Surrogate-model predictions

LiGaO₂(010)–Cr(110) interface
functional: estimated r²SCAN+rVV10
remark: this method failed a lab check: a work of adhesion's change between two substrates
interfacial work of separation: 2.25 J/m2

I41/amd YSi2(001) on Pnma ZrPtGe(001)
functional: estimated r²SCAN+rVV10
interfacial work of separation: 3.06 J/m2